Calculated results with some random noise added

HfO2 (Pca21), La replacing a Hf atom next to Zr on the Hf site; approximate HSE06 (remark: the host may rearrange around La_Hf–Zr_Hf(+1); the host may rearrange around La_Hf(+1)); binding energy for La_Hf(+1) + Zr_Hf(0) → La_Hf–Zr_Hf(+1) -0.07 eV
h-BN (P63/mmc), complex of B at a N site and O on the N site; approximate HSE06; binding energy with pair and constituents neutral 2.81 eV